Estimated by a model fitted to DFT

Task: estimate the ML-estimated r2SCAN+rVV10 result for Pnnm PtGe2(110) on Pnma Ni2Si(001).
Answer: work of interfacial separation 2.61 J/m²

Task: estimate the ML-estimated r2SCAN+rVV10 result for I41/amd Sn(100) on Fm-3m RbBr(100) (remark: this method failed a lab check: work of separation).
Answer: work of interfacial separation 0.23 J/m²

Task: estimate the ML-estimated r2SCAN+rVV10 result for TiGa3(112) (I4/mmm)/Rb2S(110) (Fm-3m) (remark: this method failed a lab check: work of separation).
Answer: work of interfacial separation 0.78 J/m²

Task: estimate the ML-estimated r2SCAN+rVV10 result for TaN(10-10) (P-6m2)/TaRu(110) (P4/mmm).
Answer: work of interfacial separation 3.76 J/m²

Q: What does ML-estimated r2SCAN+rVV10 give for R-3m As(0001) on R-3m Bi2Te2S(0001) (remark: this method failed a lab check: work of separation)?
A: The work of interfacial separation is 0.28 J/m².

Task: estimate the ML-estimated r2SCAN+rVV10 result for Im-3m Fe(110) on Pbcn Mo2C(010).
Answer: work of interfacial separation 4.56 J/m²

Task: estimate the ML-estimated r2SCAN+rVV10 result for Pm-3m Ti3AlN(100) on P-43n Ag3PO4(100) (remark: this method failed a lab check: work of separation).
Answer: work of interfacial separation 3.1 J/m²

Q: What does ML-estimated r2SCAN+rVV10 give for TaB(001) (Cmcm)/NiO(100) (Fm-3m) (remark: this method failed a lab check: work of separation)?
A: The work of interfacial separation is 2.29 J/m².